Calculated results with some random noise added

Q: What does approximate HSE06 give for the N_P-N_P pair in zinc-blende InP (space group F-43m)?
A: The binding energy of the neutral pair is -0.41 eV.

Task: estimate the approximate HSE06 result for Be in place of one B atom next to Be in place of one B atom in zinc-blende BN.
Answer: transition level above valence band (-1/-2) 1.23 eV

Task: estimate the approximate HSE06 result for Ge(i), q = +2 in WSe2 (space group P63/mmc) (bulk 2H) (remark: r2SCAN's barrier changed by -0.14 eV from the smaller supercell to the larger, so it may not be converged in the cell's size).
Answer: migration barrier (within the (0 0 1) plane) 1.61 eV

Task: estimate the approximate HSE06 result for the V_La defect immediately neighbouring a single Si atom replacing Al in rhombohedral LaAlO3.
Answer: binding energy associated with Si_Al(+1) + v_La(-3) → Si_Al–v_La(-2) -0.05 eV

Q: What does approximate HSE06 give for B on Si's site next to B on Si's site in 4H-SiC?
A: The binding energy (Fermi level at mid-gap) is -0.34 eV.

Q: What does approximate HSE06 give for F at a site normally held by S and substitutional C on the S site on neighbouring sites in 2H-MoS2 (space group P63/mmc)?
A: The energy released by the reaction C_S(-1) + F_S(0) → C_S–F_S(-1) is 0.41 eV.

Task: estimate the approximate HSE06 result for Y replacing a Hf atom beside substitutional Sc on the Hf sublattice in ferroelectric orthorhombic HfO2.
Answer: Fermi-level-dependent binding energy at mid-gap -0.34 eV

Q: What does approximate r2SCAN give for Hf on Sc moving with a neighbouring V_Sc carrying total charge -2 in bixbyite Sc2O3?
A: The energy barrier for diffusion (excluding formation) (in all three dimensions) is 3.28 eV.